Machine-learning estimates, not calculations

Q: What does estimated r2SCAN+rVV10 give for Fm-3m AcH2(111) on Im-3m K(100)?
A: The work of separation is 0.36 J/m².

Task: estimate the estimated r2SCAN+rVV10 result for hexagonal ZrB2(0001) on orthorhombic Cu2GeTe3(121).
Answer: work of separation 2.83 J/m²

Task: estimate the estimated r2SCAN+rVV10 result for cubic Ir(111) on monoclinic LaNbO4(010) (remark: this method failed a lab check: work of separation).
Answer: work of separation 1.13 J/m²

Q: What does estimated r2SCAN+rVV10 give for Pnma FeB(001) on Cmcm BaPd(010)?
A: The work of separation is 1.29 J/m².

Task: estimate the estimated r2SCAN+rVV10 result for Cmc21 BaZnF4(010) on Fm-3m MgO(100).
Answer: work of separation 0.41 J/m²

Q: What does estimated r2SCAN+rVV10 give for cubic MgCu2(111) on rhombohedral Ba3V2O8(0001) (remark: this method failed a lab check: work of separation)?
A: The work of separation is 1.18 J/m².

Q: What does estimated r2SCAN+rVV10 give for orthorhombic Bi2Al4O9(001) on cubic AlAs(100)?
A: The work of separation is 1.51 J/m².

Task: estimate the estimated r2SCAN+rVV10 result for P-62m Pt2Ge(10-10) on P4/mmm CoPt(100).
Answer: work of separation 3.56 J/m²

Q: What does estimated r2SCAN+rVV10 give for SiC(100) [F-43m] on cubic NaF(100)?
A: The work of separation is 1.03 J/m².

Q: What does estimated r2SCAN+rVV10 give for orthorhombic TaNi3(010) on orthorhombic Fe3Al2Si4(001)?
A: The work of separation is 5 J/m².

Task: estimate the estimated r2SCAN+rVV10 result for AgMg(110) on TiO2(110) (brookite structure) (remark: this method failed a lab check: a work of adhesion's change between two substrates).
Answer: work of separation 1.32 J/m²

Q: What does estimated r2SCAN+rVV10 give for cubic ThRh3(100) on cubic Ac(111)?
A: The work of separation is 4.21 J/m².

Task: estimate the estimated r2SCAN+rVV10 result for W(110) [Im-3m] on hexagonal Mg(0001).
Answer: work of separation 2.77 J/m²

Q: What does estimated r2SCAN+rVV10 give for Fd-3m LaRu2(111) on P42/mnm MgF2(101) (remark: this method failed a lab check: work of separation)?
A: The work of separation is 0.87 J/m².

Task: estimate the estimated r2SCAN+rVV10 result for P63/mmc Ti2AlC(0001) on R-3 CaSnO3(0001) (remark: this method failed a lab check: work of separation).
Answer: work of separation 4.15 J/m²

Q: What does estimated r2SCAN+rVV10 give for cubic HfN(100) on hexagonal InGaO3(10-12) (remark: this method failed a lab check: work of separation)?
A: The work of separation is 3.3 J/m².